Estimates, from a fitted model

Columns: ML-estimated compression modulus [gigapascals]; ML-estimated shear modulus μ [GPa]; ML-estimated characteristic Debye temperature [K]; ML-estimated highest Raman-active frequency [cm⁻¹]; ML-estimated heat of formation [eV atom⁻¹]
LiEu4(AlN2)3: 110 65 421 704 -1.34
VZn$_2$As$_{0.16}$P$_{1.84}$O$_9$: 69 27.1 384 1248 -2.33
Sc0.5Zr0.43F3.57: 66 43.6 449 678 -4.05
ScMn$_2$ZnO$_6$: 190 73 536 686 -2.42
Ru0.85Os0.15S1.96: 190 128 515 469 -0.68
Cs$_2$MgC: 11 5.2 114 600 0.11
La$_2$Ga$_3$H$_{15}$: 32 21.3 355 1878 -0.19
In$_7$O$_{10}$: 180 65 421 624 -1.92